Q: What does an ML model of the study of adsorption in HSE06 (starting from r2SCAN+rVV10's structures) give for the (11-20) surface of ScSnN2 (space group R-3m)?
A: The O adsorption energy (HSE06) is 0.64 eV.